Estimated by a model fitted to DFT

In0.5Ga0.5As, with In and Ga in alternate (001) planes (the real alloy is mostly random), Ru_int in the +2 charge state by ML-HSE06 => kinetic barrier to long-range diffusion 1.07 eV
monoclinic ZrO2, single Na interstitial as a nearest neighbour of substitutional Sr on the Zr site by ML-estimated HSE06 => energy gain upon Sr_Zr(-2) + Na_i(+1) → Sr_Zr–Na_i(-1) 0.6 eV
fluorite CaF2, nearest-neighbour configuration of one C atom in an interstitial position and substitutional Ga on the Ca site by surrogate HSE06 => pair binding energy (Ga_Ca(0) + C_i(-1) → Ga_Ca–C_i(-1)) 1.96 eV
ZrSiO4 in I41/amd, Ti substituting for Zr next to Y at a Si site by surrogate HSE06 => energy lowering upon pairing, Ti_Zr(0) + Y_Si(-1) → Ti_Zr–Y_Si(-1) 0.56 eV
β-Si3N4, P_Si-Mn_i complex by ML-HSE06 (remark: shallow levels aren't counted) => +2/+1 ionization level above the VBM 2.15 eV
molybdenite (MoS2) in P63/mmc, complex of the Mg-on-Mo substitution and Mo substituting for S at nearest-neighbour separation by ML-predicted HSE06 => binding energy (positive if they attract) (Mg_Mo(-1) + Mo_S(+1) → Mg_Mo–Mo_S(0)) 1.63 eV
Al2O3 in C2/m, Ta migration by the interstitial mechanism, θ-phase, charge +5 by ML-predicted r2SCAN => rate-limiting migration barrier 2.32 eV
4H-SiC, Au_Si–V_Si pair in charge state -1 by ML-HSE06 => kinetic barrier to long-range diffusion 4.48 eV
wurtzite AlN, Ti substituting for Al immediately neighbouring an interstitial Co atom by ML-HSE06 => binding energy (positive if they attract) (Ti_Al(+1) + Co_i(+1) → Ti_Al–Co_i(+2)) -0.44 eV
zircon-type HfSiO4, Ge atom occupying a Hf site next to Nb in place of one Hf atom by estimated HSE06 => fixed-charge binding energy (q = -2) 0.31 eV
monoclinic HfO2 in P21/c, Y-on-Hf substitution paired with a single S atom replacing O at nearest-neighbour distance by ML-estimated HSE06 (remark: shallow levels aren't counted) => transition level above valence band (+3/+1) 1.7 eV
wurtzite BeO, I on O's site next to Sc on Be's site by surrogate HSE06 (remark: shallow levels aren't counted) => location of ε(+2/0) above the valence band edge 6.51 eV